Rough figures, taken from calculations and perturbed at random.

Approximate r2SCAN meta-GGA | vanadium migration by the interstitial mechanism in HfO2 (P21/c, monoclinic, charge +2, unpaired electrons: 3) | upper bound on the migration barrier (in all three dimensions) | 2.6 eV
The upper bound on the migration barrier (in all three dimensions) that approximate r2SCAN meta-GGA assigns to Ti migration by the interstitial mechanism in YF3 (Pnma, orthorhombic, charge +4) is about 1.66 eV.
Method: approximate r2SCAN meta-GGA; property: upper bound on the migration barrier (within the (1 0 0) plane); structure: the hafnium–vacancy pair moving on the aluminum sublattice in alumina (C2/m, θ-phase, -2 charge state); value: 2.88 eV.
With exchange and correlation described by approximate r2SCAN meta-GGA, the upper bound on the migration barrier (in all three dimensions) for interstitial chlorine diffusion in zirconium silicate (I41/amd, zircon-type, -1 charge state) (remark: In r2SCAN a form with the displaced host atom further from the guest, or the host further rearranged, lies up to 0.5 eV below the lowest compact form) is about 0.91 eV.
The approximate r2SCAN meta-GGA number for the upper bound on the migration barrier (in all three dimensions) of the carbon–vacancy pair moving on the oxygen sublattice in hafnium oxide (Pca21, polar orthorhombic, neutral) is about 1.93 eV.
Property: upper bound on the migration barrier (in all three dimensions); system: Cr migration by the interstitial mechanism in HfZrO4 (Pc, ordered ferroelectric, charge +3, unpaired electrons: 3); approximate r2SCAN meta-GGA value: 4.0 eV.
System: K migration by the interstitial mechanism in Ga2O3 (C2/m, β-phase, charge +1); functional: approximate r2SCAN meta-GGA; upper bound on the migration barrier (in all three dimensions): 2.82 eV.
For the upper bound on the migration barrier (in all three dimensions) for the gold–vacancy pair moving on the titanium sublattice in titanium disilicide (Fddd, C54), the approximate r2SCAN meta-GGA value is 4.0 eV.
Result for Zn migration by the interstitial mechanism in YF3 (Pnma, orthorhombic, charge +2), approximate r2SCAN meta-GGA level, upper bound on the migration barrier (in all three dimensions): about 2.49 eV.
Approximate r2SCAN meta-GGA predicts the upper bound on the migration barrier (in all three dimensions) for interstitial nickel diffusion in tin dioxide (P42/mnm, rutile, +2 charge state, unpaired electrons: 2) (remark: By the program's test, r2SCAN's top is a crossing of two electronic states, and not a smooth saddle) to be 2.4 eV.
At the approximate r2SCAN meta-GGA level, the upper bound on the migration barrier (in all three dimensions) for interstitial nickel diffusion in aluminum nitride (P63mc, wurtzite, neutral) is 2.04 eV.
Using approximate r2SCAN meta-GGA, we find that the upper bound on the migration barrier (within the (0 1 0) plane) for interstitial manganese diffusion in HZO (Pc, ordered ferroelectric, neutral, unpaired electrons: 1) (remark: If the spin changes on the way, to 3 unpaired electrons, the barrier in r2SCAN could be as low as 1.76 eV; If the spin changes on the way, to 3 unpaired electrons, the barrier in HSE06 could be as low as 1.50 eV) is 2.5 eV.
